Machine-learning estimates, not calculations

compound, space group, case, functional, remark, transition level for +1/0 relative to the VBM [eV]
4H-SiC, P63mc, Lu_Si-C_i complex, ML-predicted HSE06, shallow levels aren't counted, 1.59